formula, functional, remark, n-type Schottky barrier height [eV]
AuCu/c-BN(110) stack, ML-r2SCAN with HSE06 band edges, this method failed a lab check, 2.52
Zr₃Ga₂/β-Ga₂O₃(100) stack, ML-r2SCAN with HSE06 band edges, this method failed a lab check, 0.11
RuO₂/InAlAs₂(001) stack, ML-r2SCAN with HSE06 band edges, this method failed a lab check, 0.87
Ti₃Ir/InP(110) stack, ML-r2SCAN with HSE06 band edges, this method failed a lab check, 0.30
"PtTe on Si(110), with segregated F", ML-r2SCAN with HSE06 band edges, this method failed a lab check, 0.62
AuSn on GaN(0001), ML-r2SCAN with HSE06 band edges, this method failed a lab check, 0.96
ScPt/Ge(111) stack, ML-r2SCAN with HSE06 band edges, this method failed a lab check, 0.35
V₄As₃/ZnO(0001̄) stack, ML-r2SCAN with HSE06 band edges, this method failed a lab check, 0.02
Gd₃Si₅/BeTe(110) stack, ML-r2SCAN with HSE06 band edges, this method failed a lab check; 4f levels left out, 1.66
Co2Si on c-BN(001), ML-r2SCAN with HSE06 band edges, this method failed a lab check, 3.47
TaPt₃/Si(100) stack, ML-r2SCAN with HSE06 band edges, this method failed a lab check, 0.62
Nb₂Se₃/α-Ga₂O₃(0001) stack, ML-r2SCAN with HSE06 band edges, this method failed a lab check, 1.33
ZrRu₂/AlGaN₂(101̄0) stack, ML-r2SCAN with HSE06 band edges, this method failed a lab check, 1.85
ZrGa on AlN(0001), ML-r2SCAN with HSE06 band edges, this method failed a lab check, 2.29
YAs/SiGe(110) stack, ML-r2SCAN with HSE06 band edges, this method failed a lab check, 0.67
YIr on F-terminated diamond(110), ML-r2SCAN with HSE06 band edges, this method failed a lab check, 0.99